Surrogate-model predictions

* Pnma ZrPtGe(001) on P-3m1 AgScSe2(0001): ML-r2SCAN+rVV10 (remark: this method failed a lab check: work of separation) work of separation 1.83 J/m²
* P6/mmm ThNi2(10-11) on P63/mmc Ru(0001): ML-r2SCAN+rVV10 work of separation 4 J/m²
* tetragonal ZnGeP$_2$(100)/orthorhombic LiC(112): ML-r2SCAN+rVV10 work of separation 0.79 J/m²
* Tl(0001)/Hf-terminated SrHfO$_3$(010) (orthorhombic perovskite type) interface: ML-r2SCAN+rVV10 (remark: this method failed a lab check: a work of adhesion's change between two substrates) work of separation 0.63 J/m²
* orthorhombic Fe$_3$C(110)/fcc Ac(111): ML-r2SCAN+rVV10 work of separation 2.54 J/m²
* cubic HoTl(100)/tetragonal Nb$_5$Si$_3$(100): ML-r2SCAN+rVV10 work of separation 3.39 J/m²
* hexagonal LaZn$_5$(0001)/cubic Cu$_3$Au(111): ML-r2SCAN+rVV10 work of separation 3.03 J/m²
* hexagonal TaSi$_2$(0001)/hexagonal Cd(0001): ML-r2SCAN+rVV10 work of separation 1.73 J/m²
* cubic Fe(110)/tetragonal CdAs$_2$(110): ML-r2SCAN+rVV10 (remark: this method failed a lab check: work of separation) work of separation 2.05 J/m²
* trigonal Pr$_2$O$_2$S(0001)/fluorite CaF$_2$(111): ML-r2SCAN+rVV10 work of separation 1.34 J/m²
* orthorhombic PbBr$_2$(001)/trigonal PtS$_2$(0001): ML-r2SCAN+rVV10 work of separation 0.24 J/m²
* cubic YZn(100)/cubic ScAl$_3$(111): ML-r2SCAN+rVV10 work of separation 2.41 J/m²
* Pm-3m NiAl(110) on Im-3m Mo(110): ML-r2SCAN+rVV10 work of separation 4.25 J/m²
* P63/mcm Hf5Si3(0001) on P42/mnm MgF2(100): ML-r2SCAN+rVV10 (remark: this method failed a lab check: work of separation) work of separation 0.8 J/m²
* monoclinic Ni$_5$Ge$_3$(100)/AuCu3-type TmIn$_3$(100): ML-r2SCAN+rVV10 work of separation 3.03 J/m²
* hexagonal TaSi$_2$(0001)/cubic GaAs(100): ML-r2SCAN+rVV10 (remark: this method failed a lab check: work of separation) work of separation 1.97 J/m²
* hexagonal Cr$_2$AlC(0001)/cubic Co$_2$MnSi(211): ML-r2SCAN+rVV10 work of separation 4.93 J/m²
* orthorhombic BaTiO$_3$(100)/orthorhombic Ba$_3$P$_4$(110): ML-r2SCAN+rVV10 work of separation 1.02 J/m²
* hexagonal MoSe$_2$(0001)/hexagonal Na$_3$P(10-10): ML-r2SCAN+rVV10 work of separation 0.37 J/m²
* F-43m BeS(100) on I41/a ZrGeO4(001): ML-r2SCAN+rVV10 work of separation 2.04 J/m²
* rhombohedral KYS$_2$(0001)/PbFCl-type LaSF(001): ML-r2SCAN+rVV10 work of separation 0.25 J/m²
* hexagonal AlN(11-20)/rhombohedral PrAlO$_3$(10-14): ML-r2SCAN+rVV10 work of separation 2.01 J/m²
* MAX-phase Ti$_2$GaN(0001)/marcasite-type CuSe$_2$(010): ML-r2SCAN+rVV10 work of separation 3.8 J/m²
* P4mm BaTiO3(100) on Pnnm FeP2(101): ML-r2SCAN+rVV10 work of separation 1.91 J/m²
* tetragonal Hf$_2$Ge(112)/tetragonal V$_5$Si$_3$(101): ML-r2SCAN+rVV10 work of separation 4.28 J/m²
* rhombohedral Bi(01-12)/rhombohedral B(10-11): ML-r2SCAN+rVV10 (remark: this method failed a lab check: work of separation) work of separation 1.8 J/m²
* scheelite CaWO$_4$(101)/rhombohedral CdCl$_2$(0001): ML-r2SCAN+rVV10 work of separation 0.28 J/m²
* P-421c Pd4S(100) on Fd-3m LuRh2(110): ML-r2SCAN+rVV10 work of separation 3.7 J/m²
* MAX-phase Ti$_2$GaN(0001)/cubic FeRh(110): ML-r2SCAN+rVV10 work of separation 4.59 J/m²
* Im-3m Na(110) on Cmcm FeAl6(100): ML-r2SCAN+rVV10 work of separation 1.05 J/m²
* P6/mmm YCo5(0001) on P4/mmm CuAu(001): ML-r2SCAN+rVV10 work of separation 3.72 J/m²
* cubic Ir(111)/orthorhombic Ag$_2$BaSnS$_4$(100): ML-r2SCAN+rVV10 (remark: this method failed a lab check: work of separation) work of separation 1.97 J/m²